Task: estimate the ML-r2SCAN+rVV10 with HSE06 band edges result for Sn(100) on Li3PO4(010) (lithiophosphate structure).
Answer: n-type barrier height 4.6 eV

Q: What does ML-r2SCAN+rVV10 with HSE06 band edges give for CoAl (110) on a Sr-terminated SrHfO3 (101) (orthorhombic perovskite type) substrate?
A: The n-type barrier height is 2.3 eV.

Q: What does ML-r2SCAN+rVV10 with HSE06 band edges give for Pt(111) on CaF2(111) (fluorite structure)?
A: The n-type barrier height is 5.0 eV.

Task: estimate the ML-r2SCAN+rVV10 with HSE06 band edges result for Pd (001) on a LiTaO3 (10−10) (lithium niobate type) substrate.
Answer: n-type barrier height 2.1 eV

Task: estimate the ML-r2SCAN+rVV10 with HSE06 band edges result for TiN(001) on Ti-ended PbTiO3(100) (tetragonal perovskite structure).
Answer: n-type barrier height 0.3 eV

Task: estimate the ML-r2SCAN+rVV10 with HSE06 band edges result for CuAu (101) on a Ti-terminated CaTiO3 (010) (orthorhombic perovskite type) substrate.
Answer: n-type barrier height 0.6 eV

Q: What does ML-r2SCAN+rVV10 with HSE06 band edges give for Cu3Au (111) on a NaF (110) (rock salt type) substrate?
A: The n-type barrier height is 3.7 eV.

Q: What does ML-r2SCAN+rVV10 with HSE06 band edges give for Ga (010) on a Ta3N5 (110) (pseudobrookite type) substrate?
A: The n-type barrier height is 0.3 eV.

Task: estimate the ML-r2SCAN+rVV10 with HSE06 band edges result for Pb (111) on an AlF3 (11−20) (rhombohedral trifluoride type) substrate.
Answer: n-type barrier height 1.1 eV

Task: estimate the ML-r2SCAN+rVV10 with HSE06 band edges result for Pb(001) on SiO2(110) (rutile structure).
Answer: n-type barrier height 2.8 eV

Task: estimate the ML-r2SCAN+rVV10 with HSE06 band edges result for Nb(110) on La2SiO5(−101) (X1 oxyorthosilicate structure).
Answer: n-type barrier height 1.9 eV

Task: estimate the ML-r2SCAN+rVV10 with HSE06 band edges result for Ni(001) on Zr-ended CaZrO3(010) (orthorhombic perovskite structure).
Answer: n-type barrier height 2.4 eV

Task: estimate the ML-r2SCAN+rVV10 with HSE06 band edges result for Al(001) on MgF2(101) (rutile structure).
Answer: n-type barrier height 2.7 eV

Q: What does ML-r2SCAN+rVV10 with HSE06 band edges give for Al3Sc (111) on a Hf-terminated SrHfO3 (010) (orthorhombic perovskite type) substrate?
A: The n-type barrier height is 1.9 eV.

Q: What does ML-r2SCAN+rVV10 with HSE06 band edges give for CuZn (110) on a WO3 (010) (monoclinic tungsten trioxide type) substrate?
A: The n-type barrier height is 0.0 eV.

Q: What does ML-r2SCAN+rVV10 with HSE06 band edges give for Fe (110) on a KCl (001) (rock salt type) substrate?
A: The n-type barrier height is 2.3 eV.

Task: estimate the ML-r2SCAN+rVV10 with HSE06 band edges result for TiN (001) on a PbWO4 (101) (scheelite type) substrate.
Answer: n-type barrier height 0.8 eV

Q: What does ML-r2SCAN+rVV10 with HSE06 band edges give for Au(001) on Ti-ended CaTiO3(010) (orthorhombic perovskite structure)?
A: The n-type barrier height is 0.9 eV.

Q: What does ML-r2SCAN+rVV10 with HSE06 band edges give for Al (111) on a LaScO3 (001) (orthorhombic perovskite type) substrate?
A: The n-type barrier height is 1.7 eV.

Task: estimate the ML-r2SCAN+rVV10 with HSE06 band edges result for NiAl (110) on a Zr-terminated SrZrO3 (010) (orthorhombic perovskite type) substrate.
Answer: n-type barrier height 1.9 eV

Q: What does ML-r2SCAN+rVV10 with HSE06 band edges give for Pt (111) on a Na2O (111) (antifluorite type) substrate?
A: The n-type barrier height is 2.7 eV.

Task: estimate the ML-r2SCAN+rVV10 with HSE06 band edges result for Mg (0001) on an AlF3 (11−20) (rhombohedral trifluoride type) substrate.
Answer: n-type barrier height 1.8 eV

Q: What does ML-r2SCAN+rVV10 with HSE06 band edges give for Ta (110) on a CaO (001) (rock salt type) substrate?
A: The n-type barrier height is 1.2 eV.

Task: estimate the ML-r2SCAN+rVV10 with HSE06 band edges result for Cu3Au(111) on GeO2(110) (rutile structure).
Answer: n-type barrier height 0.6 eV